Estimates for ideal, clean interfaces

Formula & Method & Remark & Interface separation energy [J/m²] \\
\hline
FePt(001)/Y3TaO7(010) & ML-estimated r²SCAN+rVV10 & this method failed a lab check: work of separation & 1 \\
SrPd5(10-10)/cubic GaN(110) & ML-estimated r²SCAN+rVV10 & this method failed a lab check: work of separation & 2.06 \\
Sr3SiO5(100)/CdUO4(010) & ML-estimated r²SCAN+rVV10 & - & 0.76 \\
LaTe(100)/NaI(100) & ML-estimated r²SCAN+rVV10 & this method failed a lab check: work of separation & 0.67 \\